Formula & Space group & System & Theory & Remark & Result \\
\hline
Be$_{3}$SnPo$_{4}$(11$\bar{2}$0) slab & P3m1, trigonal & - & ML-r²SCAN+rVV10 & - & VBM depth below vacuum 4.75 eV \\
In2Ta4O11 & R-3c & - & ML-DFT (r2SCAN) & - & effective mass of a hole (m*$_{h}$) 1.67 m_0 \\
Cr & Im$\bar{3}$m, cubic & dilute Ru impurity & ML-DFT (r2SCAN) & - & ΔH$_{sol}$ (elemental solute reference) 0.41 eV \\
Sb$_{4}$Se$_{5}$S & R$\bar{3}$m, rhombohedral & interstitial antimony, in the growth that favours it most & ML-r²SCAN+rVV10 with HSE06 band edges & further charges may be stable & ΔH$_{f}$ (E$_{F}$ = E$_{VBM}$ + E$_{g}$/2) 1.03 eV \\